{"compound": "glassy Nb₀.₆₃Ta₀.₃₂Ge₀.₀₅O₂.₄₈", "method": "ML-r2SCAN with HSE06's shift", "remark": "a learned potential made the glass; this method failed a lab check", "predicted Tauc gap [eV]": 4.24}
{"compound": "amorphous B65Sr35 oxide", "method": "ML-r2SCAN with HSE06's shift", "remark": "a learned potential made the glass; this method failed a lab check", "predicted Tauc gap [eV]": 6.45}
{"compound": "amorphous Zr81Nb19 oxide", "method": "ML-r2SCAN with HSE06's shift", "remark": "a learned potential made the glass; this method failed a lab check", "predicted Tauc gap [eV]": 4.46}
{"compound": "a-La2O3–SiO2–ZrO2–Sc2O3 (26.8 mol% La2O3, 47 mol% SiO2, 18.8 mol% ZrO2, 7.4 mol% Sc2O3)", "method": "ML-r2SCAN with HSE06's shift", "remark": "a learned potential made the glass; this method failed a lab check", "predicted Tauc gap [eV]": 5.76}
{"compound": "glassy La₀.₁₃As₀.₁₄Te₀.₇₃", "method": "ML-r2SCAN with HSE06's shift", "remark": "a learned potential made the glass; this method failed a lab check", "predicted Tauc gap [eV]": 0.80}
{"compound": "glassy Ge₀.₁₆Si₀.₂₂Te₀.₆₂", "method": "ML-r2SCAN with HSE06's shift", "remark": "a learned potential made the glass; this method failed a lab check", "predicted Tauc gap [eV]": 0.84}
{"compound": "glassy Hf₀.₅₄Ta₀.₃₈Ti₀.₀₈O₂.₁₉", "method": "ML-r2SCAN with HSE06's shift", "remark": "a learned potential made the glass; this method failed a lab check", "predicted Tauc gap [eV]": 4.59}
{"compound": "glassy In₀.₀₆As₀.₂₃Se₀.₇₁", "method": "ML-r2SCAN with HSE06's shift", "remark": "a learned potential made the glass; this method failed a lab check", "predicted Tauc gap [eV]": 1.42}
{"compound": "amorphous Si67La26Ca7 oxynitride with 43% N", "method": "ML-r2SCAN with HSE06's shift", "remark": "a learned potential made the glass; this method failed a lab check", "predicted Tauc gap [eV]": 4.59}
{"compound": "glassy Hf₀.₆₇Ba₀.₃₃O₁.₆₇", "method": "ML-r2SCAN with HSE06's shift", "remark": "a learned potential made the glass; this method failed a lab check", "predicted Tauc gap [eV]": 5.41}
{"compound": "glassy Ge₀.₂₂As₀.₄₃Te₀.₂₁Se₀.₁₄", "method": "ML-r2SCAN with HSE06's shift", "remark": "a learned potential made the glass; this method failed a lab check", "predicted Tauc gap [eV]": 0.76}
{"compound": "glassy Al₀.₅₆La₀.₃₈Si₀.₀₆O₁.₅₃", "method": "ML-r2SCAN with HSE06's shift", "remark": "a learned potential made the glass; this method failed a lab check", "predicted Tauc gap [eV]": 5.95}
{"compound": "amorphous Nb49Y44Cu7 oxide", "method": "ML-r2SCAN with HSE06's shift", "remark": "a learned potential made the glass; this method failed a lab check", "predicted Tauc gap [eV]": 4.27}
{"compound": "glassy Nb₀.₄₂P₀.₃₉Ba₀.₁₉O₂.₂₂", "method": "ML-r2SCAN with HSE06's shift", "remark": "a learned potential made the glass; this method failed a lab check", "predicted Tauc gap [eV]": 4.45}
{"compound": "a-HfO2–ZrO2–Y2O3 (58.9 mol% HfO2, 35.8 mol% ZrO2, 5.3 mol% Y2O3)", "method": "ML-r2SCAN with HSE06's shift", "remark": "a learned potential made the glass; this method failed a lab check", "predicted Tauc gap [eV]": 5.26}
{"compound": "glassy B₀.₅₇Si₀.₂₇Al₀.₁₆O₁.₆₄", "method": "ML-r2SCAN with HSE06's shift", "remark": "a learned potential made the glass; this method failed a lab check", "predicted Tauc gap [eV]": 7.56}
{"compound": "glassy Ge₀.₂₉Sb₀.₃₃Te₀.₁₆S₀.₂₂", "method": "ML-r2SCAN with HSE06's shift", "remark": "a learned potential made the glass; this method failed a lab check", "predicted Tauc gap [eV]": 0.41}
{"compound": "melt-quenched amorphous Sn₀.₇₂Ge₀.₀₆Sb₀.₂₂", "method": "ML-r2SCAN with HSE06's shift", "remark": "a learned potential made the glass; this method failed a lab check", "predicted Tauc gap [eV]": 0.31}
{"compound": "glassy B₀.₄₁Al₀.₃₆Si₀.₂₃O₁.₆₂", "method": "ML-r2SCAN with HSE06's shift", "remark": "a learned potential made the glass; this method failed a lab check", "predicted Tauc gap [eV]": 6.94}
{"compound": "glassy Ag₀.₅₆Ge₀.₀₉S₀.₃₅", "method": "ML-r2SCAN with HSE06's shift", "remark": "a learned potential made the glass; this method failed a lab check", "predicted Tauc gap [eV]": 1.23}
{"compound": "glassy Ge₀.₀₇Sb₀.₂₅S₀.₆₈", "method": "ML-r2SCAN with HSE06's shift", "remark": "a learned potential made the glass; this method failed a lab check", "predicted Tauc gap [eV]": 1.99}
{"compound": "glassy silicon yttrium oxynitride (Y/(Si+Y) = 0.08, N/(N+O) = 0.5)", "method": "ML-r2SCAN with HSE06's shift", "remark": "a learned potential made the glass; this method failed a lab check", "predicted Tauc gap [eV]": 4.85}
{"compound": "glassy Ge₀.₅₁Si₀.₂₅P₀.₂₄O₂.₁₂", "method": "ML-r2SCAN with HSE06's shift", "remark": "a learned potential made the glass; this method failed a lab check", "predicted Tauc gap [eV]": 5.34}
{"compound": "glassy silicon aluminum oxynitride (Al/(Si+Al) = 0.2, N/(N+O) = 0.66)", "method": "ML-r2SCAN with HSE06's shift", "remark": "a learned potential made the glass; this method failed a lab check", "predicted Tauc gap [eV]": 4.95}